CdGa3AsS4 [P1]; ML-r²SCAN + SOC; SOC-induced conduction-band spin splitting 0.0 meV
Ca2RuH4 [Cmcm]; ML-r²SCAN + SOC; SOC-induced conduction-band spin splitting 0.0 meV
Ag4I3Cl [I-42m]; ML-r²SCAN + SOC; SOC-induced conduction-band spin splitting 0.1 meV
SrAlCl5 [Pbcm]; ML-r²SCAN + SOC; SOC-induced conduction-band spin splitting 0.0 meV
Sc3TlIn4Te12 [P-1]; ML-r²SCAN + SOC; SOC-induced conduction-band spin splitting 0.0 meV
BCN3H9 [P2_1/c]; ML-r²SCAN + SOC; SOC-induced conduction-band spin splitting 0.0 meV
Ca4PdSnTe6 [C2]; ML-r²SCAN + SOC; SOC-induced conduction-band spin splitting 21.7 meV
SrSb2Te4 [P2_1/c]; ML-r²SCAN + SOC; SOC-induced conduction-band spin splitting 0.0 meV
NaCaH2F [P4/mmm]; ML-r²SCAN + SOC; SOC-induced conduction-band spin splitting 0.0 meV
AgAuI2Cl2 [C2/c]; ML-r²SCAN + SOC; SOC-induced conduction-band spin splitting 0.0 meV
MgWTe3O12 [P2]; ML-r²SCAN + SOC; SOC-induced conduction-band spin splitting 13.2 meV
RbH8C11N6 [P2_1/c]; ML-r²SCAN + SOC; SOC-induced conduction-band spin splitting 0.0 meV
SrZn2CrN4 [I-42m]; ML-r²SCAN + SOC; SOC-induced conduction-band spin splitting 0.0 meV
Al4B6O15 [R3]; ML-r²SCAN + SOC; SOC-induced conduction-band spin splitting 0.0 meV
Na4PbGe2S6 [C2]; ML-r²SCAN + SOC; SOC-induced conduction-band spin splitting 142.2 meV
C16H18CaN12O2Se2 [P-1]; ML-r²SCAN + SOC; SOC-induced conduction-band spin splitting 0.0 meV
HgInAsF4 [C2/m]; ML-r²SCAN + SOC; SOC-induced conduction-band spin splitting 0.0 meV
Ba3As2S8 [P2_1/c]; ML-r²SCAN + SOC; SOC-induced conduction-band spin splitting 0.0 meV
C10H15CaTaO9P2 [P-1]; ML-r²SCAN + SOC; SOC-induced conduction-band spin splitting 0.0 meV
CaPH20C18N5O10 [P2_1/c]; ML-r²SCAN + SOC; SOC-induced conduction-band spin splitting 0.0 meV
CaB2O4 [C2/c]; ML-r²SCAN + SOC; SOC-induced conduction-band spin splitting 0.0 meV
CaSb2S4 [Cc]; ML-r²SCAN + SOC; SOC-induced conduction-band spin splitting 47.0 meV
Cs6CaF8 [Fm-3m]; ML-r²SCAN + SOC; SOC-induced conduction-band spin splitting 0.0 meV
Cd2TeSe [R3m]; ML-r²SCAN + SOC; SOC-induced conduction-band spin splitting 0.1 meV
Fr2RbGa3F12 [R-3m]; ML-r²SCAN + SOC; SOC-induced conduction-band spin splitting 0.0 meV
CsNa3Li3NbO6 [I-42d]; ML-r²SCAN + SOC; SOC-induced conduction-band spin splitting 0.0 meV
barite (BaSO4); ML-r²SCAN + SOC; SOC-induced conduction-band spin splitting 0.0 meV
Cs3K2AtO6 [C2/m]; ML-r²SCAN + SOC; SOC-induced conduction-band spin splitting 0.0 meV
Cs2MgB4N4H20 [I4_1/a]; ML-r²SCAN + SOC; SOC-induced conduction-band spin splitting 0.0 meV
Ac2(CN2)Se2 [C2/m]; ML-r²SCAN + SOC; SOC-induced conduction-band spin splitting 0.0 meV
Ag2W3O9(SeO3) [P2_1/c]; ML-r²SCAN + SOC; SOC-induced conduction-band spin splitting 0.0 meV
K2SrIn2Bi2Cl12 [P-31c]; ML-r²SCAN + SOC; SOC-induced conduction-band spin splitting 0.0 meV